compound	space group	method	splitting between the lowest and second-lowest conduction bands [eV]
zinc nitride fluoride	I4̄2d, #122	ML-r2SCAN meta-GGA	3.36
C6H4Ag2AsNO6	P21	ML-r2SCAN+rVV10	0.02
ScAsTe	P213	ML-r2SCAN meta-GGA	0.02
Sn2SeS3	C2/m	ML-r2SCAN+rVV10	0.21
C₁₂H₁₆OSi	P2₁, #4	ML-r2SCAN+rVV10	0.01
HfAs2O7	Pa-3	ML-r2SCAN meta-GGA	0.46
potassium orthonitrate	Pnma, #62	ML-r2SCAN meta-GGA	0.76
H9Ti3As	P-1	ML-r2SCAN+rVV10	0.24
Mo₇Cs₆N₆O₆	P1̄, #2	ML-r2SCAN+rVV10	0.06
KRbHgGe₂S₃O₃	P2₁/c, #14	ML-r2SCAN meta-GGA	0.50
Y₃AgSiSe₇	P6₃, #173	ML-r2SCAN+rVV10	0.34
Sr₂Cu₂ThSe₅	C2/m, #12	ML-r2SCAN+rVV10	0.99
Cs₆MgCl₈	Fm3̄m, #225	ML-r2SCAN+rVV10	0.85
Na₃VSe₄	P4̄3m, #215	ML-r2SCAN+rVV10	0.01
Rb₂ZnPH	P2₁/m, #11	ML-r2SCAN+rVV10	0.16
BaRaSr₅Pa₂P₈	P2₁/m, #11	ML-r2SCAN+rVV10	0.07
ordered RbBr₀.₂₅I₀.₇₅	Cmmm, #65	ML-r2SCAN+rVV10	0.94
K₂VO₂(PO₄)	P2₁/c, #14	ML-r2SCAN meta-GGA	0.00
PtTiS4	P-1	ML-r2SCAN+rVV10	0.24
C₅H₉NO₂	P1̄, #2	ML-r2SCAN+rVV10	0.11
DyAsO4	I41/amd	ML-r2SCAN meta-GGA	1.79
Bi₂O₂IBr	P4mm, #99	ML-r2SCAN+rVV10	0.97
lithium niobate	R3m, #160	ML-r2SCAN meta-GGA	0.41
Na₂Pb(AlO₃)₂	R3̄, #148	ML-r2SCAN meta-GGA	4.07
Sc2TlGeClO10	P-1	ML-r2SCAN meta-GGA	0.94
Fr₂ThF₆	P6̄2m, #189	ML-r2SCAN meta-GGA	0.64
C₁₂H₇F₄Br₂NO	P1̄, #2	ML-r2SCAN+rVV10	0.10
SrPb₂O₂Te	P2₁/m, #11	ML-r2SCAN+rVV10	0.17
KRhF4	P2/m	ML-r2SCAN+rVV10	0.66
Na2BaF4	Cmmm	ML-r2SCAN meta-GGA	1.55
DySBr	Pmmn, #59	ML-r2SCAN+rVV10	0.04
Cs11K3Ag2Hg6Pb6	R3	ML-r2SCAN meta-GGA	0.10